Neural-network predictions for known or invented materials (not simulated directly)

compound	symmetry	case	method	adsorption energy of H by RPBE [eV]
Li2CaBi2	P-3m1	(01-14) facet	ML-RPBE	0.17